Estimated by a model fitted to DFT

InGaAs2(100) [zincblende (110)] with a Rb2HgO2(101) overlayer
functional: surrogate r2SCAN+rVV10
work of separation W_sep: 0.27 J m-2

Pm-3m MgPd(110) on Pnma PbCl2(101)
functional: surrogate r2SCAN+rVV10
remark: this method failed a lab check: work of separation
work of separation W_sep: 0.76 J m-2

A15 W(111) with a NiAl(111) overlayer
functional: surrogate r2SCAN+rVV10
work of separation W_sep: 5.82 J m-2

FeAs2(001) with a LaZn(110) overlayer
functional: surrogate r2SCAN+rVV10
remark: this method failed a lab check: work of separation
work of separation W_sep: 2.81 J m-2

Fm-3m HfB12(110) on I-42d CuAlS2(110)
functional: surrogate r2SCAN+rVV10
remark: this method failed a lab check: work of separation
work of separation W_sep: 2.08 J m-2

SrTl(110) with a MnSb(10-11) overlayer
functional: surrogate r2SCAN+rVV10
work of separation W_sep: 1.58 J m-2

Mo(110) with a β-Co(111) overlayer
functional: surrogate r2SCAN+rVV10
work of separation W_sep: 5.16 J m-2

La2GeI2(0001) with a Ca(111) overlayer
functional: surrogate r2SCAN+rVV10
remark: this method failed a lab check: work of separation
work of separation W_sep: 0.61 J m-2

AgAlTe2(110) with a Ti(10-10) overlayer
functional: surrogate r2SCAN+rVV10
remark: this method failed a lab check: work of separation
work of separation W_sep: 2.34 J m-2

I-42m V3S(101) on Pmmn Cu3Al(100)
functional: surrogate r2SCAN+rVV10
work of separation W_sep: 2.77 J m-2

Li2CN2(100) with an AuSn(0001) overlayer
functional: surrogate r2SCAN+rVV10
remark: this method failed a lab check: work of separation
work of separation W_sep: 0.57 J m-2

R-3m HgIn(10-14) on Pm-3m SmRh(100)
functional: surrogate r2SCAN+rVV10
work of separation W_sep: 2.67 J m-2

Im-3m K(100) on Pnma TlAgTe(100)
functional: surrogate r2SCAN+rVV10
remark: this method failed a lab check: work of separation
work of separation W_sep: 0.79 J m-2

ZrS3(001) with a HoMg(100) overlayer
functional: surrogate r2SCAN+rVV10
remark: this method failed a lab check: work of separation
work of separation W_sep: 3.13 J m-2

Ta(110) with a Zr3Te(110) overlayer
functional: surrogate r2SCAN+rVV10
work of separation W_sep: 3.95 J m-2

P42/mnm CrO2(100) on Fd-3m Si(100)
functional: surrogate r2SCAN+rVV10
remark: this method failed a lab check: work of separation
work of separation W_sep: 2.92 J m-2